These calculated values have been blurred a little, so none is exact

Crystal, Symmetry, System, Theory, Remark, Result
α-GaN, -, complex of In replacing a Ga atom and the N vacancy, approximate HSE06, -, transition level above valence band (+3/+2) -0.31 eV
HfZrO4, Pc, "W at a site normally held by Hf next to Sc occupying one Hf site, an ordered alloy", approximate HSE06, some electrons of Sc_Hf–W_Hf(-4) may be the host's own; some electrons of Sc_Hf–W_Hf(-5) may be the host's own, energy of the -4/-5 transition above the valence band top 5.79 eV
m-HfO2, -, Ta_Hf-H_i complex, approximate HSE06, -, transition level above valence band (-1/-2) 5.64 eV